Surrogate-model predictions (not calculations).

The (105) surface of PuZn8 in I4/mmm was studied in ML-r2SCAN, where its work function equals 3.91 eV.